BaScTe4 (Pmma) / ML-r2SCAN meta-GGA / estimated band gap: 0.00 eV
Ba2LaZn3In3 (I-4m2, no. 119) / ML-r2SCAN meta-GGA / estimated band gap: 0.00 eV